Surrogate-model predictions

{"formula": "Ru₅Si₃(100)/Hf(101̄0) interface", "xc": "ML-predicted r²SCAN+rVV10", "work of separation [J/m²]": 5.3}
{"formula": "BaCO₃(001)/CuGaS₂(103) interface", "xc": "ML-predicted r²SCAN+rVV10", "work of separation [J/m²]": 0.4}
{"formula": "In(001)/Y₃Al₅O₁₂(110) interface", "xc": "ML-predicted r²SCAN+rVV10", "remark": "this method failed a lab check: work of separation", "work of separation [J/m²]": 1.3}
{"formula": "Ta(110)/Pd₂B(101) interface", "xc": "ML-predicted r²SCAN+rVV10", "work of separation [J/m²]": 4.6}
{"formula": "Fm-3m La(100) on Cmcm VB(111)", "xc": "ML-predicted r²SCAN+rVV10", "work of separation [J/m²]": 3}
{"formula": "TmAu(110)/Pt₂B(101̄0) interface", "xc": "ML-predicted r²SCAN+rVV10", "work of separation [J/m²]": 3.5}
{"formula": "TiSi₂(010) (Cmcm)/Ba₂NF(0001) interface", "xc": "ML-predicted r²SCAN+rVV10", "remark": "this method failed a lab check: work of separation", "work of separation [J/m²]": 1.3}
{"formula": "Pm-3m YPd3(111) on P4/nmm HfSiS(001)", "xc": "ML-predicted r²SCAN+rVV10", "work of separation [J/m²]": 1.4}
{"formula": "TaSi₂(0001)/Cd(0001) interface", "xc": "ML-predicted r²SCAN+rVV10", "work of separation [J/m²]": 1.7}
{"formula": "Tl(0001)/VB₂(101̄2) interface", "xc": "ML-predicted r²SCAN+rVV10", "work of separation [J/m²]": 2}
{"formula": "F-43m CdS(110) on Cmcm SnSe(010)", "xc": "ML-predicted r²SCAN+rVV10", "work of separation [J/m²]": 0.4}
{"formula": "Sb₂Te(0001)/Nb₂AlC(0001) interface", "xc": "ML-predicted r²SCAN+rVV10", "work of separation [J/m²]": 2.2}
{"formula": "Fm-3m LaN(100) on F-43m ScPtSb(110)", "xc": "ML-predicted r²SCAN+rVV10", "work of separation [J/m²]": 1.3}
{"formula": "Sc₃InN(110)/Sc₂S₃(001) interface", "xc": "ML-predicted r²SCAN+rVV10", "remark": "this method failed a lab check: work of separation", "work of separation [J/m²]": 1.6}
{"formula": "YNi₂(111)/V₅Si₃(110) interface", "xc": "ML-predicted r²SCAN+rVV10", "work of separation [J/m²]": 3.9}
{"formula": "WC(112̄0)/LaSn₃(111) interface", "xc": "ML-predicted r²SCAN+rVV10", "work of separation [J/m²]": 2.8}